# Properties predicted by machine learning for materials that may not exist

Within ML-r2SCAN + SOC, Ba2SrSe2SO12 (C2/c) is found to have a valence spin splitting coefficient α of 0.000 eV Å.